According to ML-r²SCAN shifted to the HSE06 gap, Ba2GeS4 (space group P2_1/m) has a direct optical absorption onset E_onset at 1 μm⁻¹ of 3.72 eV.